{"compound": "amorphous La66Zn27Ge7 oxide", "method": "ML-r2SCAN+rVV10", "remark": "a learned potential made the glass", "modulus of elasticity [GPa]": 79}
{"compound": "Fe3 Ti5", "space_group": "P4/mmm, tetragonal", "method": "ML-DFT (r2SCAN)", "Drude plasma frequency [eV]": 3.42}
{"compound": "In6 Mg1 Y5", "space_group": "Immm, orthorhombic", "method": "ML-DFT (r2SCAN)", "K_0 [GPa]": 60}
{"compound": "Sb2 Te3", "space_group": "P21/m, monoclinic", "system": "(011) facet", "method": "ML-r2SCAN+rVV10", "valence band maximum below the vacuum level [eV]": 4.90}
{"compound": "amorphous Bi70N7H23 (density 2.388 g/cm³)", "method": "ML-DFT (r2SCAN)", "remark": "a learned potential made the glass", "dielectric constant κ (static)": 26.0}
{"compound": "Ag1 Ga1 Te4 Zn2", "space_group": "I-42m, tetragonal", "method": "ML-DFT (r2SCAN)", "remark": "without LO-TO splitting", "maximum zone-center phonon frequency (no LO-TO splitting) [1/cm]": 204}
{"compound": "Mg2 Ru3 Si5", "space_group": "Ibam, orthorhombic", "method": "ML-DFT (r2SCAN)", "E_form [eV per atom]": -0.49}
{"compound": "Hf3 K2 Na1 S12 Y3", "space_group": "P-1, triclinic", "system": "temperature: 300", "method": "ML-DFT (r2SCAN)", "isotope-pure κ_ph at T = 300 K, averaged over directions (BTE, r2SCAN) [W m-1 K-1]": 1.70}
{"compound": "Mg3Mo electrode on a-Al2O3", "method": "ML-DFT (r2SCAN)", "remark": "a learned potential made the glass; this method failed a lab check", "EWF [eV]": 3.41}
{"compound": "Ca1 Te4 Zn3", "space_group": "R-3m, rhombohedral", "method": "ML-HSE06 with spin-orbit coupling where it matters, averaged at 300 K, over all directions", "average hole effective mass (HSE06) [m_0]": 0.44}
{"compound": "Au1 C1 Ti2", "space_group": "P63/mmc, hexagonal", "method": "ML-DFT (r2SCAN)", "predicted band-gap energy [eV]": 0.00}
{"compound": "Ba1 In2 O4", "space_group": "P21/c, monoclinic", "system": "H_i", "method": "ML-hybrid DFT (HSE06)", "remark": "further charges may be stable", "(+/0) level relative to the valence band maximum [eV]": 2.69}
{"compound": "LaGa2(0001) [P6/mmm] contact to WSe2(0001) [P63/mmc]", "method": "ML-r2SCAN+rVV10 with HSE06 band edges", "remark": "this method failed a lab check", "electron barrier height [eV]": 0.41}
{"compound": "LaPt2(110) [Fd-3m] covered by BaSnO3(100) [Pm-3m]", "method": "ML-r2SCAN+rVV10", "remark": "this method failed a lab check", "work of separation per unit area [J/m2]": 2.84}
{"compound": "Pd(110) [Fm-3m] contact to NaO(10-10) [P-62m], lattice match 2", "method": "ML-r2SCAN+rVV10 with HSE06 band edges", "remark": "this method failed a lab check", "electron barrier height [eV]": 2.18}
{"compound": "As3 Bi8 Sb1 Te4", "space_group": "R-3m, rhombohedral", "method": "ML-DFT (r2SCAN)", "E_form [eV per atom]": -0.07}
{"compound": "indium in titanium at 550 K", "method": "ML-DFT (r2SCAN)", "free energy change per solute atom on segregation from the bulk to grain boundaries [eV]": -0.23}
{"compound": "Ca4HfGeO8", "space_group": "P21/m", "system": "(10-2) surface, from the bulk band edges", "method": "ML-hybrid DFT (HSE06)", "valence band maximum below the vacuum level [eV]": 5.46}
{"compound": "Al2 Mn1 Pt2 Rh2", "space_group": "R-3m, rhombohedral", "method": "ML-DFT (r2SCAN)", "E_form [eV per atom]": -0.87}
{"compound": "Pt3Sn(111) in contact with LaPO4(010)", "method": "ML-r2SCAN+rVV10 with HSE06 band edges", "electron barrier height [eV]": 4.23}
{"compound": "monolayer GeS on Ru(10-11)", "method": "ML-r2SCAN+rVV10 with HSE06 band edges", "remark": "this method failed a lab check", "electron barrier height [eV]": 0.79}
{"compound": "Ag3 N8 Na1 Zr8", "space_group": "P-4, tetragonal", "method": "ML-DFT (PBEsol)", "G-modulus [GPa]": 82}
{"compound": "Ga2 Ge1", "space_group": "Amm2, orthorhombic", "system": "(001) facet", "method": "ML-DFT (r2SCAN)", "work function φ [eV]": 4.37}
{"compound": "amorphous 52.1ZnO·26.7SnO2·10.9Ga2O3·10.3In2O3", "method": "ML-DFT (r2SCAN)", "remark": "a learned potential made the glass", "dielectric constant κ (static)": 14.2}
{"compound": "Ba2 Co1 O7 Sn2", "space_group": "P-421m, tetragonal", "method": "ML-r2SCAN+U and HSE06", "static ε_r": 11.0}
{"compound": "NiAl(110) on AlF3(11−20) (rhombohedral trifluoride structure)", "method": "ML-r2SCAN+rVV10", "remark": "this method failed a lab check", "interface separation energy [J/m2]": 0.28}
{"compound": "H24 Mg6 O2 Si32", "space_group": "C2/c, monoclinic", "method": "ML-r2SCAN+rVV10", "m_h [m_0]": 1.22}
{"compound": "Ir2 Nd1 O6 Tm1", "space_group": "I4/mmm, tetragonal", "method": "ML-r2SCAN+U", "m_h [m_0]": 1.69}
{"compound": "bilayer CuSe", "method": "ML-r2SCAN+rVV10", "remark": "this method failed a lab check", "separation energy per unit area [J/m2]": 0.374}
{"compound": "amorphous Hf0.83Bi0.11La0.06O1.299N0.41", "method": "ML-r2SCAN+rVV10", "remark": "a learned potential made the glass", "modulus of elasticity [GPa]": 137}
{"compound": "amorphous Si0.61Sr0.39O0.873N0.491", "method": "ML-DFT (r2SCAN)", "remark": "a learned potential made the glass", "form. energy [eV per atom]": -2.40}
{"compound": "Ag1 Ga2 Y3", "space_group": "P4/mmm, tetragonal", "method": "ML-DFT (r2SCAN)", "E_form [eV per atom]": -0.54}